Surrogate-model predictions for known or invented materials (not calculations):

We ran ML-r²SCAN on L21 Ir₂MnSi and found that its ρ·λ is 17.4 ×10⁻¹⁶ Ω m².

When ZrGa₆Zn₅ (Cmmm, no. 65) is calculated with ML-r²SCAN, the unscreened Drude plasma energy is 5.77 eV.